Approximate values: calculated results with some random noise added.

In this work, the segregation energy relative to bulk silicon for the Si0.5Ge0.5/Si(001) heterojunction with Zn on an interfacial Ge or Si site (0.84·10¹⁴ at./cm²) (remark: the alloy is an ordered stand-in) at the approximate r2SCAN meta-GGA level is -0.4 eV.
The approximate r2SCAN meta-GGA segregation energy relative to bulk germanium for the Ge/Si(001) heterojunction with Mg on an interfacial Ge or Si site (1.69·10¹⁴ at./cm²) is about 0.01 eV.
The E(solute at interface) − E(solute in bulk AlAs) that approximate r2SCAN meta-GGA assigns to a substitutional B impurity (Al or Ga site) at the AlAs/GaAs(001) interface (1.56·10¹⁴ at./cm²) is about -0.19 eV.
System: substitutional Pb on the Si site at the GaP/Si(001) interface (1.69·10¹⁴ at./cm²); functional: approximate HSE06 hybrid DFT; segregation energy relative to bulk silicon: about 0.0 eV.
Approximate r2SCAN meta-GGA E(solute at interface) − E(solute in bulk In0.25Ga0.75N) for the chlorine interstitial at the interface between In0.25Ga0.75N and the GaN(0001) substrate (2.85·10¹⁴ at./cm²): -0.31 eV.
